## Nb3V2Ag3W3O23 (Pm)
ML-TASK results
predicted energy band gap: 1.78 eV